Surrogate-model predictions

| Crystal | Symmetry | System | Method | Remark | Result |
|---|---|---|---|---|---|
| h-BN | P63/mmc | Y on B's site next to interstitial Cl | ML-predicted HSE06 hybrid DFT | - | binding energy of the complex (Fermi level at the valence band maximum, energy released on pairing) 0.37 eV |
| 4H-silicon carbide | - | As on the Si site neighboring Cl on the Si site | estimated HSE06 hybrid DFT | shallow levels aren't counted | transition level ε(−/2−) measured from the VBM 3.14 eV |
| alpha-alumina | R-3c, No. 167 | Cd on the Al site neighboring N on the O site | ML-HSE06 hybrid DFT | shallow levels aren't counted | transition level ε(2+/0) measured from the VBM 1.69 eV |
| gallium antimonide-I | - | Sn on the Ga site neighboring interstitial Be | ML-HSE06 hybrid DFT | - | binding energy of the complex (Sn(Ga)• + Be(i)× ⇌ (Sn(Ga)-Be(i))•, energy released on pairing) 0.2 eV |
| wurtzite gallium nitride | - | Sc on the Ga site neighboring interstitial Ni | estimated HSE06 hybrid DFT | - | binding energy of the complex (neutral defects, energy released on pairing) 0.27 eV |
| diamond-cubic germanium | Fd-3m, No. 227 | substitutional N atom neighboring interstitial F | ML-HSE06 hybrid DFT | shallow levels aren't counted | transition level ε(0/2−) measured down from the CBM 0 eV |
| CuAu-I ordered In0.5Ga0.5As | P-4m2, No. 115 | Mn on the In site neighboring Ta on the In site, ordered alloy | ML-estimated HSE06 hybrid DFT | - | binding energy of the complex (Mn(In)′ + Ta(In)• ⇌ (Mn(In)-Ta(In))×, energy released on pairing) 0.46 eV |
| bixbyite In2O3 | Ia-3 | Mg on In's site next to Sc on In's site | ML-HSE06 hybrid DFT | - | binding energy of the complex (neutral defects, energy released on pairing) 0.18 eV |
| wurtzite aluminum nitride | - | Mn on the Al site neighboring O on the N site | estimated HSE06 hybrid DFT | shallow levels aren't counted | transition level ε(2+/+) measured from the VBM 0.51 eV |
| zircon (ZrSiO4) | - | S on the O site neighboring Zn on the Zr site | surrogate HSE06 hybrid DFT | shallow levels aren't counted | transition level ε(4+/2+) measured down from the CBM 5.73 eV |
| Si2N2O | Cmc21 | Cl on N's site next to a vacancy of Si | ML-estimated HSE06 hybrid DFT | shallow levels aren't counted | transition level ε(3−/4−) measured from the VBM 5.79 eV |
| monoclinic zirconia | - | Mn on the Zr site neighboring Y on the Zr site | ML-predicted HSE06 hybrid DFT | - | binding energy of the complex (Fermi level at the conduction band minimum, energy released on pairing) -0.35 eV |